Surrogate-model predictions

Within ML-estimated HSE06, Zr-site Cu with an adjacent Zr vacancy in charge state -6 in ZrO2 (tetragonal) is found to have a diffusion barrier of 2.64 eV.